Estimates, from a fitted model

Caption: Ba2EuTaO6 unit cell. ML-estimated zero-frequency dielectric constant: 33.